* Ba(N3)2 in P2_1/m, H_i, at the chemical potential limit most favorable to the defect: ML-r2SCAN with HSE06 band edges (remark: further charges may be stable) formation energy with the Fermi level at midgap 1.62 eV
* amorphous ZnO-TeO2-HfO2 (19 mol% TeO2 and 17 mol% HfO2, balance ZnO): ML-r2SCAN+rVV10 (remark: a learned potential made the glass) Young's modulus of elasticity 85 GPa
* amorphous S47As43Se10: ML-r2SCAN+D3 (remark: a learned potential made the glass) predicted electronic band gap ignoring tail states 1.95 eV
* Nb5Si3 (110) [I4/mcm]/ZnGa2S4 (100) [I-4] contact: ML-r2SCAN+rVV10 with HSE06 band edges (remark: this method failed a lab check) n-type Schottky barrier height 1.54 eV
* NaMgCl3 in R-3: ML-r2SCAN effective mass of a hole (m*_h) 4.7 mₑ
* Zn2HfTiN4 in Pmn21, (010) surface: ML-r2SCAN VBM depth below vacuum 5.72 eV
* amorphous As75Se15Mg10: ML-r2SCAN+rVV10 (remark: a learned potential made the glass) formation energy per atom -0.11 eV/atom
* Y2NbGa7B2N in Pmc2_1: ML-r2SCAN Drude plasma energy ħΩ_p 3.32 eV
* TiZn3 contact to β-Ga2O3 (001): ML-r2SCAN with HSE06 band edges (remark: this method failed a lab check) n-type Schottky barrier height 0.02 eV
* TaZn2SbF14 in P2_13: ML-r2SCAN effective mass of a hole (m*_h) 12.4 mₑ
* TiSi2 contact to H-terminated diamond (111): ML-r2SCAN with HSE06 band edges (remark: this method failed a lab check) n-type Schottky barrier height 4.78 eV
* Cu2GaAlO4 in P-3m1, F_O, at the chemical potential limit most favorable to the defect: ML-r2SCAN with HSE06 band edges (remark: further charges may be stable) formation energy with the Fermi level at midgap 1.99 eV
* (11-21) NaRhO2 surface in P6_3/mmc: ML-r2SCAN VBM depth below vacuum 3.52 eV
* amorphous SnO2-HfO2-In2O3-WO3 (22.9 mol% HfO2, 6.2 mol% WO3 and 4.2 mol% In2O3, balance SnO2): ML-r2SCAN+rVV10 (remark: a learned potential made the glass) Young's modulus of elasticity 125 GPa
* NiGa on Si(001), with segregated Te: ML-r2SCAN interfacial energy 0.84 J/m²
* ZnTe (100) [F-43m] with a CaMg2As2 (0001) [P-3m1] overlayer, lattice match 2: ML-r2SCAN+rVV10 (remark: this method failed a lab check) W_sep 0.79 J/m²
* PdCoO2 (0001) [R-3m] with a BaTiSi3O9 (0001) [P-6c2] overlayer: ML-r2SCAN+rVV10 (remark: this method failed a lab check) W_sep 2.80 J/m²
* amorphous As75S21Si4: ML-r2SCAN with HSE06's shift (remark: a learned potential made the glass; this method failed a lab check) predicted optical band gap E_g from the Tauc plot 1.06 eV
* Rb2CeUTe4 in P2/m: ML-r2SCAN+rVV10 CBM effective mass 6.2 mₑ
* K2FCl in R-3m: ML-HSE06 predicted energy band gap 6.97 eV
* C15H10F2O in P-1: ML-HSE06 predicted energy band gap 3.47 eV
* amorphous Ti82Cu11Nb4Bi3 oxide: ML-r2SCAN+rVV10 (remark: a learned potential made the glass) density ρ 4.32 g/cm^3
* amorphous Se31Te29Al23Si17: ML-r2SCAN with HSE06's shift (remark: a learned potential made the glass; this method failed a lab check) predicted optical band gap E_g from the Tauc plot 1.80 eV
* CdVO4 in I4_1/a: ML-r2SCAN+U ΔH_f -1.81 eV/atom
* (001) PrRh4B4 surface in P4_2/nmc: ML-RPBE RPBE adsorption energy of O -1.14 eV
* Lu contact to AlN (0001): ML-r2SCAN interfacial energy -0.20 J/m²
* amorphous La56Si32Mg12 oxynitride with 10% N: ML-r2SCAN+rVV10 (remark: a learned potential made the glass) formation energy per atom -3.26 eV/atom
* BeTeO4 in I-4: ML-r2SCAN ε_s 4.97
* (10-11) BaHfS3 surface in R-3c: ML-r2SCAN surface formation energy 0.69 J/m²
* Na3Bi2V3O12 in C2/c: ML-HSE06 predicted energy band gap 4.10 eV
* Sr3Si2CF18 in Aem2: ML-r2SCAN+rVV10 ΔH_f -3.47 eV/atom
* Ca4In2Te2Se5 in P6_3/mmc, at T = 300 K: ML-r2SCAN+rVV10 phonon thermal conductivity of the isotopically pure crystal 2.43 W/(m·K)